ML estimates for real and hypothetical materials

amorphous P39Si46W15; ML-r2SCAN meta-GGA (remark: a learned potential made the glass); density (d): 5.17 g/cm³
bilayer Ni2AsSe2; ML-r²SCAN+rVV10 (remark: this method failed a lab check); reversible work of separation per unit interface area: 0.415 J m-2